# Surrogate-model predictions for real and hypothetical materials

rhombohedral Ga4HgAs4Te (R3m) by ML-r²SCAN+rVV10 => isotope-pure κ_ph at T = 300 K, averaged over directions (BTE, r2SCAN) 3.8 W/m·K
(0 1 0) monoclinic PdRhBa4 surface (C2/c) by ML-r²SCAN => E_vac − E_F 2.21 eV
non-crystalline ZnO-Ga2O3-WO3 (15.6 mol% Ga2O3 and 12.7 mol% WO3, balance ZnO) by ML-r²SCAN+rVV10 (remark: a learned potential made the glass) => Young's modulus 84 GPa
orthorhombic V9O26 (Pmn21) by ML-r²SCAN+U => average electron effective mass 8.3 mₑ
amorphous (TiO2)0.638(HfO2)0.281(Al2O3)0.081 by ML-r²SCAN+rVV10 (remark: a learned potential made the glass) => formation energy E_f -3.40 eV atom⁻¹
amorphous Sb59Ge11Te18Se12 by ML-r²SCAN with HSE06's shift (remark: a learned potential made the glass; this method failed a lab check) => estimated E_Tauc 0.29 eV
monoclinic Li2O2 (C2/m), O-site Cl by ML-HSE (remark: further charges may be stable) => (0/1−) thermodynamic transition level above the valence band edge 2.49 eV
P42/mnm ZnSb2O6(100) on F-43m ScAuSn(100), fit 2 by ML-r²SCAN+rVV10 with HSE06 band edges => band offset VBM(ZnSb2O6) − VBM(ScAuSn) -3.31 eV